# Output of a DFT surrogate for known or invented materials (not first-principles results)

ML-r2SCAN+rVV10 predicts that tetragonal ordered ZnSn<sub>0.5</sub>Si<sub>0.5</sub>P<sub>2</sub> (space group I-4) (300 K) has a median free path of the heat carriers of 481 nm. ML-r2SCAN+rVV10 predicts that P4/nmm CuMnAs(100) on I41/a CaZnF4(112) has an interface dipole potential step ΔV of -0.06 eV. ML-r2SCAN+rVV10 predicts that monoclinic C<sub>17</sub>H<sub>13</sub>FeN<sub>3</sub>O<sub>6</sub> (space group C2) has a κ<sub>L</sub>,min of 1.04 W/(m·K). ML-r²SCAN predicts that orthorhombic Mg<sub>14</sub>AuSn (space group Amm2) has a ΔH<sub>f</sub> (incl. SOC) of -0.07 eV atom⁻¹.